Machine-learning estimates, not calculations

estimated r2SCAN gives P on interstitial sites in charge state +1 in SiC (3C) a migration enthalpy of 1.94 eV.